Sc₂Zn₁₀Fe₃Sn₃As [#6]; ML-DFT-r2SCAN; predicted electronic band gap 0.00 eV
melt-quenched amorphous Zr₂₄.₁Y₄.₁Hf₃.₇Ti₂O₆₆; ML-r²SCAN+rVV10 (remark: a learned potential made the glass); mass density 5.86 g/cc
melt-quenched amorphous germanium-tellurium-selenium (40 at.% Ge, 16 at.% Te and 44 at.% Se); ML-r²SCAN with HSE06's shift (remark: a learned potential made the glass; this method failed a lab check); predicted Tauc band gap 0.91 eV
RaTi2O5 [C2/m]; ML-DFT-r2SCAN; formation energy per atom -3.35 eV atom⁻¹
O in the Ag matrix (T = 600 K); ML-DFT-r2SCAN; free energy of grain boundary segregation -0.36 eV
In₂Te₅ (diindium pentatelluride) [#15]; ML-r²SCAN, over all directions; electron band mass 0.39 m_0
CsInTe₂ [#140], mercury at the indium position (HgIn); ML-r²SCAN+rVV10 with HSE06 band edges (remark: further charges may be stable); (0/-1) level relative to the valence band maximum 0.48 eV
interface of β-Al₀.₇₅Ga₁.₂₅O₃ with β-Al₁.₅Ga₀.₅O₃ (substrate: β-Ga₂O₃(001)); an ML model of a dielectric-dependent hybrid + SOC (remark: this method failed a lab check); valence band lineup (β-Al₀.₇₅Ga₁.₂₅O₃ measured from β-Al₁.₅Ga₀.₅O₃) 0.23 eV